Learned estimates of DFT results for materials that may not exist (not calculations).

When InAuLa2 (No. 157) is calculated with ML-r²SCAN, the E_form is -0.72 eV atom⁻¹. When Pt5Mo6Re4Ta15 (No. 123) is calculated with ML-r²SCAN, the plasma frequency is 3.45 eV. We ran ML-r²SCAN on V_Cu⁰ in Pt3Cu3S8 (No. 166) (in the copper-rich limit) and found that its formation energy is 1.29 eV. When Mn4CrZr (No. 216) is calculated with ML-r²SCAN, the estimated VBM–CBM gap is 0.00 eV. We ran ML-r2SCAN with HSE06 band edges on interstitial O in Ra6Bi2O11 (P1) (remark: further charges may be stable) and found that its (0/-) acceptor level above the valence band is 1.47 eV. When Tl in the Ag matrix (T = 550 K) is calculated with ML-r²SCAN, the GB segregation free energy is -0.25 eV. When Cu2SiS3 (No. 44) is calculated with ML-PBEsol+U, the εs is 10.8. When C15H21NO3 (No. 12) is calculated with ML-r²SCAN, the εs is 3.77. We ran ML-r2SCAN+rVV10 with HSE06 band edges on SnO(001) on a Ba2MgO3(001) [C2/c] substrate and found that its valence band discontinuity ΔEv (positive if higher in SnO) is 2.23 eV. We ran ML-r²SCAN on V_O⁰ in MoNb12O33 (No. 5) (in the oxygen-rich limit) and found that its formation energy is 3.77 eV. When Cs2SnCl6(111) on a SrMg2As2(0001) substrate is calculated with ML-r2SCAN+rVV10 with HSE06 band edges, the valence band discontinuity ΔEv (positive if higher in Cs2SnCl6) is -3.51 eV. When the RaSn4P6O24 (11-20) surface (No. 148) (from the bulk band edges) is calculated with ML-r²SCAN, the IP is 8.90 eV. We ran ML-r²SCAN on V_O⁰ in Al4Sr3BaO10 (No. 14) (in the oxygen-rich limit) and found that its formation energy is 6.40 eV. We ran ML-r2SCANh on GaMgON (No. 29) (remark: without LO-TO splitting) and found that its top zone-centre optical mode is 698 cm-1. We ran ML-HSE06 + SOC on a Ge/Sn0.03125Si0.96875 heterostructure grown on Si(110) (remark: this method failed a lab check) and found that its conduction band discontinuity ΔEc (positive if higher in Si0.96875Sn0.03125) is -0.16 eV. When the RuGe2 (11-21) surface (No. 180) is calculated with ML-r²SCAN, the specific surface energy is 1.27 J/m2. When KBr(001) covered by K(110) is calculated with ML-r2SCAN+rVV10 with HSE06 band edges, the barrier height ΦBn is 0.58 eV. We ran ML-r²SCAN on OsBiSr2O6 (No. 12) and found that its estimated VBM–CBM gap is 0.95 eV. When Hf0.59Al0.41O1.218N0.385 glass is calculated with ML-r2SCAN+rVV10 (remark: a learned potential made the glass), the formation energy per atom is -3.02 eV atom⁻¹. When the Ni3As (11-21) surface (No. 182) is calculated with ML-RPBE, the adsorption energy of atomic carbon at the GGA-RPBE level is 2.13 eV. When LaTeH6 (Cmc21) is calculated with ML-r²SCAN, the incompressibility is 29.8 GPa. When HgZnSe2 (Pmc21) is calculated with ML-HSE, the estimated VBM–CBM gap is 0.98 eV. We ran ML-r²SCAN on Rb4PtO4 (P-1) (at 300 K) and found that its isotopically pure κph is 0.87 W/mK. When N_O in Rh2MgO4 (No. 227) is calculated with ML-HSE (remark: further charges may be stable), the (0/-) acceptor level above the valence band is 1.62 eV. We ran ML-r²SCAN on amorphous Co60Ni18Fe6Y16 (remark: a learned potential made the glass) and found that its density (d) is 7.65 g/cc. We ran ML-r2SCAN with hybrid band edges on a-Ca2La2O5 deposited on Si3Ge (remark: a learned potential made the glass; this method failed a lab check) and found that its CBO (Ca2La2O5 relative to Si3Ge) is 1.72 eV. We ran ML-r²SCAN on Ga3Nb2Zr4Ge2C6 (No. 186) and found that its incompressibility is 173 GPa. When Ca4O4Se3 (No. 205) is calculated with ML-r²SCAN, the εs is 13.7. When ThOS(001) on a MgAl2O4(111) substrate is calculated with ML-r2SCAN+rVV10 with HSE06 band edges, the valence band discontinuity ΔEv (positive if higher in ThOS) is 0.34 eV. We ran ML-HSE06 on a learned potential's paths on S diffusing interstitially in Cd7Zn7Be2S16 (No. 216) (path: the easiest) and found that its migration energy is 0.55 eV. We ran ML-r²SCAN on a crystalline YBeN2 gate electrode on a-ZrO2 (remark: a learned potential made the glass; this method failed a lab check) and found that its EWF is 3.75 eV. When ErNa2KI6 (No. 5) is calculated with ML-HSE (remark: 4f levels left out), the estimated VBM–CBM gap is 4.58 eV.